Estimated by a model fitted to DFT

c-Si, Co<sub>i</sub>-Li<sub>i</sub> complex by ML-DFT-HSE06 => E<sub>b</sub> (positive means attraction) for neutral defects 0.27 eV
baddeleyite-type HfO<sub>2</sub>, Be<sub>Hf</sub>-N<sub>O</sub> complex by ML-predicted DFT-HSE06 => E<sub>b</sub> (positive means attraction) for Be<sub>Hf</sub><sup>2-</sup> + N<sub>O</sub><sup>-</sup> → (Be<sub>Hf</sub>-N<sub>O</sub>)<sup>3-</sup> -0.58 eV